{"formula": "F6 In1 Nb1", "sg": "R-3", "xc": "ML-DFT (r2SCAN)", "electron band mass [mₑ]": 10.7}
{"formula": "O32 Pd3 Pt1 Sr4 V8", "sg": "P1", "xc": "ML-DFT (r2SCAN)", "electron band mass [mₑ]": 6.3}
{"formula": "F12 Fr1 K2 Re2 Tl1", "sg": "P-31c", "xc": "ML-r2SCAN+rVV10", "electron band mass [mₑ]": 36}
{"formula": "Cs2Mg2Ti2Si3Cl9", "sg": "Cc", "xc": "ML-r2SCAN+U+rVV10", "electron band mass [mₑ]": 5.1}
{"formula": "Ag1 Mo1 Na2 O6", "sg": "P21/c", "xc": "ML-DFT (r2SCAN)", "electron band mass [mₑ]": 1.47}
{"formula": "BiSbTe4", "sg": "Cm", "xc": "ML-r2SCAN+rVV10", "electron band mass [mₑ]": 0.176}
{"formula": "H6C5N5F6", "sg": "R-3", "xc": "ML-r2SCAN+rVV10", "electron band mass [mₑ]": 6.1}
{"formula": "Ce1 Na1 O6 Ti2", "sg": "Pmn21", "xc": "ML-r2SCAN+U", "electron band mass [mₑ]": 1.00}
{"formula": "Ac1 K3 Lu2 S6", "sg": "C2/m", "xc": "ML-r2SCAN+rVV10", "electron band mass [mₑ]": 0.60}
{"formula": "Cs2SnCl6 (cesium hexachlorostannate)", "sg": "Fm-3m", "xc": "ML-r2SCAN+rVV10", "electron band mass [mₑ]": 0.62}
{"formula": "C19H17Cl2PMn", "sg": "P63mc", "xc": "ML-r2SCAN+rVV10", "electron band mass [mₑ]": 7.9}
{"formula": "GaCr3HfSe8", "sg": "R3m", "xc": "ML-DFT (r2SCAN)", "electron band mass [mₑ]": 0.33}
{"formula": "RbNa2Sc(PO4)2", "sg": "P-3m1", "xc": "ML-DFT (r2SCAN)", "electron band mass [mₑ]": 1.69}
{"formula": "Mo1 Nb2 O14 S2", "sg": "R-3", "xc": "ML-r2SCAN+rVV10", "electron band mass [mₑ]": 1.99}
{"formula": "Ba1 Co1 Gd2 O5", "sg": "Immm", "xc": "ML-r2SCAN+U", "electron band mass [mₑ]": 0.88}
{"formula": "Ca1 Ni2 O8 P2", "sg": "C2/m", "xc": "ML-r2SCAN+U", "electron band mass [mₑ]": 14.3}
{"formula": "Na9Sn3NO13", "sg": "C2/c", "xc": "ML-DFT (r2SCAN)", "electron band mass [mₑ]": 0.47}
{"formula": "C11H22INO2", "sg": "P21", "xc": "ML-r2SCAN+rVV10", "electron band mass [mₑ]": 4.4}
{"formula": "Ca3Zn2Cl8", "sg": "C2/c", "xc": "ML-r2SCAN+rVV10", "electron band mass [mₑ]": 0.79}
{"formula": "Rb2Mg3GeF12", "sg": "C2/m", "xc": "ML-DFT (r2SCAN)", "electron band mass [mₑ]": 0.66}
{"formula": "Ag2 Ra1 S4 Sn1", "sg": "I222", "xc": "ML-r2SCAN, without spin-orbit coupling, over all directions", "electron band mass [mₑ]": 0.274}
{"formula": "Cs1 La2 Li1 O4", "sg": "Aea2", "xc": "ML-DFT (r2SCAN)", "electron band mass [mₑ]": 0.90}
{"formula": "Bi6 O18 Sn1 Ti4", "sg": "Fmm2", "xc": "ML-r2SCAN+U", "electron band mass [mₑ]": 0.98}
{"formula": "Cl1 I1 Re1 Te1", "sg": "C2", "xc": "ML-r2SCAN+U+rVV10", "electron band mass [mₑ]": 1.37}
{"formula": "Ba2CPuO6", "sg": "Fm-3m", "xc": "ML-DFT (r2SCAN)", "electron band mass [mₑ]": 10.5}
{"formula": "Cu1 La1 S1 Te1", "sg": "R-3m", "xc": "ML-DFT (r2SCAN)", "electron band mass [mₑ]": 0.81}
{"formula": "Cu1 H6 K2 Rh1", "sg": "P-1", "xc": "ML-DFT (r2SCAN)", "electron band mass [mₑ]": 0.68}
{"formula": "H6 N6 Pb5", "sg": "P-3m1", "xc": "ML-r2SCAN+rVV10", "electron band mass [mₑ]": 0.33}
{"formula": "NaSbS2 (sodium antimony disulfide)", "sg": "C2/m", "xc": "ML-r2SCAN+rVV10", "electron band mass [mₑ]": 0.275}
{"formula": "Mg3Mn5Cu2Pb5Cl30", "sg": "P-1", "xc": "ML-r2SCAN+U+rVV10", "electron band mass [mₑ]": 11.1}
{"formula": "Ag2 Cu1 O6 Se2", "sg": "C2/m", "xc": "ML-r2SCAN+U", "electron band mass [mₑ]": 12.3}
{"formula": "O18 Rh8 S6 Si1 Zn4 Zr3", "sg": "P-1", "xc": "ML-DFT (r2SCAN)", "electron band mass [mₑ]": 1.00}